At the ML-r2SCAN level, Ni67Zr17W16 amorphous alloy (remark: a learned potential made the glass) shows a material density of 10.61 g cm⁻³.
According to ML-r2SCAN, the (001) Ru4YLaSi4 surface (space group P4/mmm) has a work function φ of 2.13 eV.
At the ML-r2SCAN level, amorphous Si96Nb4 oxide (remark: a learned potential made the glass) shows a DC dielectric constant of 3.92.
At the ML-PBEsol level, HgAs2S4 (space group P1) shows a modulus of rigidity of 10.7 GPa.